Estimates from a network trained on simulations for known or invented materials (not simulated directly)

- Ga2Ti6O13 (space group C2/m): ML-r2SCAN ε$_{elec}$ from r2SCAN 5.8